Estimates for ideal, clean interfaces

compound, functional, remark, work of separation [J/m²]
monoclinic LiTa3O8 (010) with a tetragonal Mo5Si3 (100) overlayer, ML-r²SCAN+rVV10, this method failed a lab check: work of separation, 1.71
TaN (10-11) [P-62m] with a cubic Bi2Ru2O7 (100) overlayer, ML-r²SCAN+rVV10, -, 2.19